Properties predicted by machine learning for known or invented materials (not simulated directly):

Crystal; Symmetry; System; Functional; Remark; Result
triclinic Ba5EuAl2Fe4F28; #2; -; ML-DFT (r2SCAN); -; stiffness matrix element C44 27.8 GPa
tetragonal CuH14C18N8Cl; #121; -; ML-r²SCAN+rVV10; -; hydrostatic pressure coefficient of the energy gap -49 meV/GPa
triclinic C12H12Ni3Bi8; #2; -; ML-r²SCAN+rVV10 shifted to the HSE06 gap; -; α at 589 nm (direct transitions only) 17.4 per μm
cubic Sc3PI3; #214; -; ML-r²SCAN+rVV10; -; lowest-energy plasmon 15.4 eV
monoclinic Mg3PdBi; #11; -; ML-DFT (r2SCAN); -; longitudinal elastic wave velocity (vl) 3.52 km s⁻¹
monoclinic Lu14Co3B5RuPt6; #12; -; ML-DFT (r2SCAN); -; ρ × λ (worst axis) 56 ×10⁻¹⁶ Ω m²
orthorhombic Ca3TiN3; #63; -; ML-DFT (r2SCAN); -; vib. free energy (600 K) -62 meV/atom
orthorhombic Ce4AuN4Br3; #38; -; ML-DFT (r2SCAN); -; predicted Eg^dir (with SOC) 1.01 eV
orthorhombic TaNiRhCu; #47; -; ML-DFT (r2SCAN); -; ρ × λ (worst axis) 14.7 ×10⁻¹⁶ Ω m²
orthorhombic SmAgCuZn2; #44; -; ML-DFT (r2SCAN); -; stiffness matrix element C33 113 GPa
hexagonal Cu6PdSi; #187; -; ML-DFT (r2SCAN); -; minimum Drude plasma frequency over polarization directions 5.16 eV
monoclinic Ag2Ta4O11; #9; at 300 K; ML-DFT (r2SCAN); -; phonon thermal conductivity κph in grains of size 100 nm 1.35 W/mK
monoclinic La2MgPdO6; #14; -; ML-DFT (r2SCAN); -; frequency of the most intense IR-active phonon 487 1/cm
orthorhombic GeH4S; #38; -; ML-r²SCAN+rVV10 shifted to the HSE06 gap; -; E_onset (direct absorption, α = 1/μm) 4.58 eV
orthorhombic MoGe2(001) grown on tetragonal Ti2N(110); -; -; ML-r²SCAN+rVV10; -; work function difference (MoGe2 minus Ti2N) 0.95 eV
SrY2Zn3; P4/mmm; -; ML-DFT (r2SCAN); -; K/G 1.64
trigonal Sr3P6O6N8; #147; -; ML-hybrid DFT (HSE06); -; electronic polarizability 28.5 Å³ per formula unit
tetragonal BaPdZnIn2; #119; -; ML-DFT (r2SCAN); -; reflectivity at 633 nm 64.0 %
orthorhombic ZrSc2TaCrS7; #44; -; ML-DFT (r2SCAN); -; stiffness matrix element C11 139 GPa
SrAgIn5; Cmcm; -; ML-DFT (r2SCAN); -; density of states at the Fermi level 0.399 per eV per atom
In4Fe4Sn; R-3m; -; ML-DFT (r2SCAN); -; opaque-surface solar absorptance α_sol 37.4 %
Bi4Mo3Pd7Rh; F-43m; -; ML-DFT (r2SCAN); -; bulk modulus (K) 137 GPa
orthorhombic La3Co2Ge3; #63; -; ML-DFT (r2SCAN); -; bulk modulus (K) 69 GPa
tetragonal Ga4KI5; #79; -; ML-r²SCAN + SOC; -; r2SCAN+SOC band gap 2.00 eV
orthorhombic Cs2HfO3; #36; at 300 K; ML-DFT (r2SCAN); -; frequency below which phonons contribute 50% of κL 51.2 1/cm
GdRh4B4; P42/nmc; -; ML-DFT (r2SCAN); -; opaque-surface solar absorptance α_sol 43.7 %
triclinic KPrZr2Mo2Se4O20; #2; -; ML-r²SCAN+rVV10; 4f moments left out; net magnetization 0.000 μB/atom
tetragonal ZrNi2Zn; #123; -; ML-DFT (r2SCAN); -; imaginary part of the dielectric constant due to interband transitions at 1 eV 28.6
C13H9N2O3ReCr; P-1; -; ML-r²SCAN + SOC; -; spin-splitting strength α in the conduction band 0.0000 eV Å
monoclinic K2U2O7; #14; -; ML-DFT (r2SCAN); -; average phonon frequency ⟨ω⟩ 287 1/cm
BaNiF5; P212121; -; ML-r²SCAN+U and HSE06; -; combined IR intensity of all vibrational modes 1535 km/mol
rhombohedral Sc2Al5AgIr; #166; -; ML-DFT (r2SCAN); -; VLT (10 nm film) 23.8 %